* K3Al12O4C10 [P-42m]: ML-HSE06 predicted bandgap energy 0.0 eV
* Cs12FeGe3F28 [Immm]: ML-HSE06 predicted bandgap energy 2.3 eV
* BaLaGaMoO6 [R3]: ML-HSE06 predicted bandgap energy 1.6 eV
* MnSi4Te2 [P-3m1]: ML-HSE06 predicted bandgap energy 0.1 eV
* LuYO2Cl2 [Pmm2]: ML-HSE06 predicted bandgap energy 6.2 eV
* BeZrN2 [I-42d]: an ML model of an optimally tuned hybrid predicted bandgap energy 3.4 eV
* RhPd2Ag [P4/mmm]: ML-HSE06 predicted bandgap energy 0.0 eV
* P14H24 [C2/m]: ML-HSE06+D3 predicted bandgap energy 3.5 eV
* Si3C4 [Pna21]: ML-HSE06 predicted bandgap energy 2.1 eV
* LuAgO2 [R-3m]: ML-HSE06 predicted bandgap energy 3.6 eV
* Lu2Mn2O5 [P-3m1]: ML-HSE06 predicted bandgap energy 2.8 eV
* BaCd2AsP [P3m1]: ML-HSE06 predicted bandgap energy 1.1 eV
* CaCo2Ge3F12 [P4/mmm]: ML-HSE06 predicted bandgap energy 4.6 eV
* LiAc2TaO6 [R-3]: ML-PBE0 predicted bandgap energy 6.5 eV
* AlVS4 [P21/c]: ML-HSE06+D3 predicted bandgap energy 1.8 eV
* CsLaSeS [R3m]: ML-HSE06 predicted bandgap energy 3.0 eV
* Ho40Ni7Sb16Pd [P-3m1]: ML-HSE06 (remark: 4f levels left out) predicted bandgap energy 0.0 eV
* Ba6LaCe3N7 [Cmmm]: ML-HSE06 predicted bandgap energy 0.0 eV
* Mg7ZnSe8 [P-4n2]: ML-DD-RSH-CAM with spin-orbit coupling predicted bandgap energy 4.2 eV
* AlSnH2BrCl2 [P-1]: ML-HSE06 predicted bandgap energy 4.0 eV
* Sr2Mg2As3 [C2/m]: ML-HSE06 predicted bandgap energy 1.0 eV
* Nb3Al2Fe2N2 [P-42m]: ML-HSE06 predicted bandgap energy 0.0 eV
* LaYMgO4 [P21]: ML-HSE06 predicted bandgap energy 5.3 eV
* Hf5AlSn2 [I4/mcm]: ML-HSE06 predicted bandgap energy 0.0 eV